Estimates, from a fitted model

For each compound: ML-estimated melting point [K]; ML-estimated shear modulus [gigapascals]
RbTcS4 is 864, 7.8
Tm3Al5O12 is 2244, 112
SrCa2Eu2P4 is 1691, 31.2
ErHf10V2 is 1734, 44.9
Se3Ge is 664, 10.4
Na4Mg9 is 684, 13.2
Dy3Y2PS4 is 2266, 49.0
Zr3LiSb3S14 is 1124, 18.8